Estimated by a model fitted to DFT

Formula	System	Theory	Remark	Charge-state transition level (0/1−) referenced to the VBM [eV]
theta-Al$_2$O$_3$	chromium–chlorine complex ($\mathrm{Cr_{i}}$–$\mathrm{Cl_{O}}$)	ML-DFT-HSE06	shallow levels aren't counted	6.47